formula & symmetry & method & resistivity–mean free path product along the worst axis [×10⁻¹⁶ Ω m²] \\
\hline
Mg10ZrZn12Sn2Ge8 & Amm2 & ML-r²SCAN & 62 \\
TiHf$_{3}$C$_{2}$As$_{2}$ & P3m1 & ML-r²SCAN & 27.0 \\
Rh2MgB2 & P4mm & ML-r²SCAN & 47.7 \\
Ni$_{7}$FeTe$_{2}$As$_{3}$ & P$\bar{6}$m2 & ML-r²SCAN & 37.7 \\
Ta$_{2}$Sn$_{2}$La$_{5}$ & Cmce & ML-r²SCAN & 54 \\
IrGa$_{5}$Ti$_{5}$YBa & Cm & ML-r²SCAN & 70 \\
Pt$_{8}$In$_{6}$ZrHf & I4/mmm & ML-r²SCAN & 33.4 \\
Al$_{4}$SnZn$_{7}$ & P$\bar{3}$m1 & ML-r²SCAN & 9.9 \\
Zr2CoPd5Si2 & P4/mbm & ML-r²SCAN & 37.0 \\
IrNi$_{3}$ZnZr$_{2}$Sr$_{2}$ & P$\bar{3}$m1 & ML-r²SCAN & 40.8 \\
In$_{2}$Y$_{5}$Te & I4/mcm & ML-r²SCAN & 40.6 \\
In$_{2}$Co & P3 & ML-r²SCAN & 45.3 \\
Y4RhPd & C2/c & ML-r²SCAN & 34.7 \\
Y3Fe2Al & P4/mmm & ML-r²SCAN & 29.8 \\
Ni3Bi2Tm & Cmc21 & ML-r²SCAN & 33.3 \\
SrB$_{2}$Al$_{10}$ & Cmcm & ML-r²SCAN & 23.7 \\
SnPt$_{5}$Y$_{10}$ & P4/nbm & ML-r²SCAN & 39.6 \\
Au$_{2}$Ni$_{3}$Zn$_{3}$Ta$_{20}$La$_{2}$ & Pm & ML-r²SCAN & 37.0 \\
InNbScO$_{3}$ & Pc & ML-r²SCAN & 355 \\
Ca2Pd5Sb4 & Fmmm & ML-r²SCAN & 31.5 \\
Ga$_{10}$NiY$_{3}$ & Pmmm & ML-r²SCAN & 60 \\
Ce4Y11S22 & C2/m & ML-r²SCAN & 713 \\
BiY$_{2}$Ge & P2$_{1}$/m & ML-r²SCAN & 61 \\
MnNiIr2 & P4/mmm & ML-r²SCAN & 8.8 \\